ML-r2SCAN predicts that BaCu(CO3)F2 (space group Pbcm) has a static dielectric constant ε0 of 10.0.
ML-r2SCAN gives La6Al6Sb3PO28 (space group C2/m) an electron effective mass m* of 0.72 m₀.
ML-r2SCAN predicts that the nickel zinc boride Ni3ZnB2 (space group C2/m) has an elastic shear modulus of 88 GPa.
ML-r²SCAN+rVV10 predicts that the thallium lead cesium chloride TlPb2CsCl6 (space group R3) has an effective mass (holes) of 0.59 m₀.
ML-r2SCAN predicts that the (001) surface of AlTaO4 (space group Pbcn) has a valence band maximum below the vacuum level of 8.09 eV.
ML-r²SCAN+rVV10 gives CaIn6SeS7 (space group P-1) an effective mass (holes) of 0.81 m₀.
ML-r²SCAN+rVV10 with HSE06 band edges gives Pm-3m Sr3BiN(100) on Pn-3m Cu2O(110) a ΔEv (Sr3BiN relative to Cu2O) of 1.46 eV.
ML-r2SCAN predicts that amorphous Co55P32B13 (remark: a learned potential made the glass) has a dens. of 6.82 g/cm^3.
ML-r²SCAN and r²SCAN+rVV10 gives ordered GaSb0.5As0.5 (space group P-4m2) a static dielectric constant ε0 of 15.7.
ML-r2SCAN gives a-SiO2/(Ta,C)Ox/a-HfO2 (Ta:C = 75:25 in the interlayer) (remark: a learned potential made the glass; this method failed a lab check; the HfO2 is largely crystalline) a Vth change of -0.316 V.
ML-r2SCAN predicts that Mg2BeAl2Ge3N8 (space group R3m) has a bulk modulus B of 188 GPa.
ML-r²SCAN+rVV10 gives 1L MoSe2 on a NbS2 electrode a rigid work of separation of 0.36 J m⁻².
ML-r²SCAN+rVV10 predicts that the potassium sodium bismuth bromide K2NaBiBr6 (space group P21/c) has an electron effective mass m* of 1.24 m₀.
ML-r2SCAN gives Ca4SiP2Pd2Au (space group C222) a bulk modulus B of 72 GPa.
ML-r²SCANh gives ordered Mg0.25Cd0.25Zn0.5As (space group P21) (remark: without LO-TO splitting) a highest optical phonon frequency at Γ of 286 cm⁻¹.
ML-r²SCAN+rVV10 gives a-Ga–As–Te (16 at.% Ga, 21 at.% As and 63 at.% Te) (remark: a learned potential made the glass) a formation energy of -0.05 eV atom⁻¹.